Surrogate-model predictions

estimated r2SCAN+rVV10 predicts that YSe (100) deposited on TiSi2 (010) [Fddd] has a work of separation per unit area of 1.53 J m⁻².

estimated r2SCAN+rVV10 gives Ni2B (101) deposited on Mg2V2O7 (001) (remark: this method failed a lab check: work of separation) a work of separation per unit area of 1.23 J m⁻².

estimated r2SCAN+rVV10 predicts that P-6m2 WN(10-10) on R-3m RbLaS2(10-14) (remark: this method failed a lab check: work of separation) has a work of separation per unit area of 0.79 J m⁻².

estimated r2SCAN+rVV10 predicts that Cmcm TiSi2(010) on Pm-3m Sr3BiN(110) (remark: this method failed a lab check: work of separation) has a work of separation per unit area of 1.03 J m⁻².

estimated r2SCAN+rVV10 predicts that Ta3AlC2 (0001) deposited on K2PtCl4 (100) (remark: this method failed a lab check: work of separation) has a work of separation per unit area of 0.75 J m⁻².

estimated r2SCAN+rVV10 predicts that Ru5Si3 (010) deposited on KCuO2 (110) (remark: this method failed a lab check: work of separation) has a work of separation per unit area of 1.42 J m⁻².

estimated r2SCAN+rVV10 predicts that Cmcm Y3Ge4(001) on Pmmn Ag3Sn(100) has a work of separation per unit area of 1.52 J m⁻².

estimated r2SCAN+rVV10 predicts that MoC (11-20) deposited on ZrIr3 (111) has a work of separation per unit area of 5.27 J m⁻².